Estimates for ideal, clean interfaces

With ML-r²SCAN+rVV10, we obtain for the Y(0001)/Sc-terminated aluminium diboride-type ScB2(11−21) interface (remark: this method has passed no lab check, and failed one on pairs that react) a work of separation of 2.13 J/m².

Calculations on Pt(111) (Fm-3m) grown on Sm2O2Se(01-11) (P-3m1) with ML-r²SCAN+rVV10 (remark: this method failed a lab check: work of separation) yield a work of separation of 1.52 J/m².

Calculations on I4/mcm Zr2Si(001) on P21/m Nb2Se3(10-1) with ML-r²SCAN+rVV10 yield a work of separation of 2.39 J/m².

With ML-r²SCAN+rVV10, we obtain for Sn(110) (I41/amd) grown on FePt(001) (P4/mmm) a work of separation of 3.03 J/m².

Calculations on YVO4(110) (I41/amd) grown on YPO4(110) (I41/amd) with ML-r²SCAN+rVV10 yield a work of separation of 1.35 J/m².

With ML-r²SCAN+rVV10, we obtain for I4/mmm Pa(110) on P-6m2 NbN(10-10) a work of separation of 4.32 J/m².

With ML-r²SCAN+rVV10, we obtain for Zn(0001) (P63/mmc) grown on Mo3Si(111) (Pm-3n) a work of separation of 3.3 J/m².

With ML-r²SCAN+rVV10, we obtain for TiAlN2(001) (P4/mmm) [rock salt (100)] grown on GaN(110) (F-43m) (remark: this method failed a lab check: work of separation) a work of separation of 2.26 J/m².